At the ML-r2SCAN meta-GGA level, monoclinic Ti₂RuNi₄Sb₄ [Cm] (T/K = 300) shows an anharmonic linewidth/frequency (heat-capacity-weighted, %) of 0.7.
At the ML-r2SCAN meta-GGA level, CaLa2ZrO6 [R3] shows a F_vib(1000 K) of -268 meV atom⁻¹.
According to ML-r2SCAN meta-GGA, the point defect V_B⁰ in tetragonal Y₃Rh₄B₄C₃ [I4/mmm] (boron-rich environment) has a ΔEf without atomic relaxation of 3.3 eV.
According to ML-r2SCAN meta-GGA, cubic Rh₅FS₈ [F4̄3m] has a ratio of absorption cross-section to particle volume for a small sphere suspended in water at wavelengths of 700 to 1350 nm of 6.6 μm²/μm³.
At the ML-r²SCAN + spin-orbit coupling level, monoclinic CsVP₂S₈ [P2] shows a conduction-electron spin splitting of 1 meV.
According to ML-r²SCAN+rVV10, orthorhombic Ac₄GaPTe [Cmcm] has a predicted Eg^SOC of 0.0 eV.
At the ML-r²SCAN+rVV10 and r²SCAN level, rhombohedral P₂TeO₆ [R3] shows a maximum k_t² of 11.1 %.
At the ML-r²SCAN+rVV10 level, the (201) surface of SrClTe2In [P4/nmm] shows a height of occupied surface states above the valence-band maximum (VBM) of 0.26 eV.
At the ML-r²SCAN+rVV10 shifted to the HSE06 gap level, Ba4Zr3Ti(BO3)8 [P21/c] shows an Abbe value of 43.
According to ML-r²SCAN+rVV10 with HSE06 band edges, a MoSi₂(001)/LiF(100) Schottky contact (remark: this method failed a lab check) has a φBp of 5.9 eV.
According to ML-r²SCAN+rVV10, rhombohedral YSb₈Se [R3̄m] has an atomization energy per atom of 3.2 eV atom⁻¹.
According to ML-r2SCAN meta-GGA, rhombohedral Y₃Cu₈Zn [R3m] has an atomization energy per atom of 3.9 eV atom⁻¹.
According to ML-r2SCAN meta-GGA, cubic Ti₄MnAg₁₂ [Im3̄m] has a D(EF) with spin-orbit interaction of 0.55 per eV per atom.
According to ML-r2SCAN meta-GGA, Sr6ZrO8 [P3] has a sum of infrared (IR) band intensities of 10909 km/mol.
At the ML-r2SCAN meta-GGA level, Ba3GaBi2Pt3 [P-4m2] shows a C13 of 40 GPa.
At the ML-r2SCAN meta-GGA level, orthorhombic ZnCuSi [Pnma] shows a Debye-averaged speed of sound of 3.0 km/s.
At the ML-GW (G₀W₀@r²SCAN) level, Cd3Ti2VO9 [C2/m] shows a predicted Eg^SOC of 1.6 eV.
At the ML-r2SCAN meta-GGA level, monoclinic Sr₈IrPt₂Zn [P2/m] shows a product of bulk resistivity and mean free path (ρ0λ) along the optimal axis of 38 ×10⁻¹⁶ Ω m².
At the ML-r²SCAN + spin-orbit coupling level, GdMgAl3Cl14 [C2] shows a SOC-induced valence-band spin splitting of 1.2 meV.
At the ML-r2SCAN meta-GGA level, Ba2Be3Sn [Fmmm] shows a binding energy per atom relative to free atoms (SOC included) of 3.0 eV atom⁻¹.
At the ML-r2SCAN meta-GGA level, orthorhombic Cu₆Mg₇F₂₆ [Immm] shows a lattice contribution to the static dielectric constant of 4.0.
According to ML-r²SCAN+U shifted to the HSE06 gap, rhombohedral sodium indate (NaInO₂) [R3̄m] has a RI at 589 nm (polarization ⊥ c) of 1.9.
According to ML-r2SCAN meta-GGA, orthorhombic Sc₄Co₃Si₂Ni₄ [Amm2] has a position of the lowest plasmon resonance of 16 eV.
At the ML-r²SCAN+U level, Be2Fe3RhO8 [R-3m] shows a density of states effective mass for electrons of 8 m0.